Surrogate-model predictions

Within ML-r2SCAN+rVV10, ZnNiSn2S6 (P21, No. 4) is found to have a compression modulus of 40.7 GPa.